Surrogate-model predictions

Compound; Theory; Remark; Work of separation [J/m²]
W2C(111)–Ce(001) interface; estimated r²SCAN+rVV10; this method has passed no lab check, and failed one on pairs that react; 3.72
CaZn2P2(0001) (P-3m1) on a CdS(10-10) (P63mc) substrate; estimated r²SCAN+rVV10; -; 0.93
Na2PtO2(010) (Immm) on a PbSe(100) (Fm-3m) substrate; estimated r²SCAN+rVV10; -; 0.76
Li(100) (Im-3m) on a Ta4AlC3(0001) (P63/mmc) substrate; estimated r²SCAN+rVV10; -; 2.1
VIr3(111) (Pm-3m) on a MoTe2(0001) (P63/mmc) substrate; estimated r²SCAN+rVV10; this method failed a lab check: work of separation; 1.47
TiAl(001) (P4/mmm) on a CdS(100) (F-43m) substrate; estimated r²SCAN+rVV10; this method failed a lab check: work of separation; 3.55
BaO(110)–Ca(001) interface; estimated r²SCAN+rVV10; this method failed a lab check: a work of adhesion's change between two substrates; 1.02
Im-3m Li(100) on P42/mnm CoGa3(001); estimated r²SCAN+rVV10; -; 2.19
P-31c Ti6O(0001) on P63/mmc BN(0001); estimated r²SCAN+rVV10; this method failed a lab check: work of separation; 0.54
Li2S(110) (Fm-3m) on a Ga2O3(100) (C2/m) substrate; estimated r²SCAN+rVV10; -; 0.8
Ti3AlC(100) (Pm-3m) on a PrBr3(10-11) (P63/m) substrate; estimated r²SCAN+rVV10; this method failed a lab check: work of separation; 0.84
FeSi(100) (P213) on a LaOBr(001) (P4/nmm) substrate; estimated r²SCAN+rVV10; -; 0.4
TaMoN(001) (P4/nmm) on a Cr3Si(100) (Pm-3n) substrate; estimated r²SCAN+rVV10; -; 3.37
Pm-3m Ti3InN(100) on Pnma TiB(101); estimated r²SCAN+rVV10; -; 4.47
Cmcm ZrSi2(001) on R-3m SrSn2As2(0001); estimated r²SCAN+rVV10; -; 0.88
NiSi2(111) (Fm-3m) on a MoS2(0001) (P63/mmc) substrate; estimated r²SCAN+rVV10; this method failed a lab check: work of separation; 0.36
Pnma Ni2Si(001) on P42/mnm MoO2(001); estimated r²SCAN+rVV10; -; 2.2
TiC(110)–Pb(001) interface; estimated r²SCAN+rVV10; this method has passed no lab check, and failed one on pairs that react; 1.91
TaSi2(0001) (P6422) on a Ru(0001) (P63/mmc) substrate; estimated r²SCAN+rVV10; -; 5.6
Be(10-11) (P63/mmc) on a Mg(10-10) (P63/mmc) substrate; estimated r²SCAN+rVV10; -; 1.78
LaOF(100) (P4/nmm) on a CdS(110) (F-43m) substrate; estimated r²SCAN+rVV10; -; 1.17
PrScO3(001) (Pnma) on a ZnSnP2(110) (I-42d) substrate; estimated r²SCAN+rVV10; -; 1.25
Zr3Te(100) (I-4) on a Ti3AlN(100) (Pm-3m) substrate; estimated r²SCAN+rVV10; -; 2.86
NbO(100) (Pm-3m) on a TaN(100) (Fm-3m) substrate; estimated r²SCAN+rVV10; -; 4.69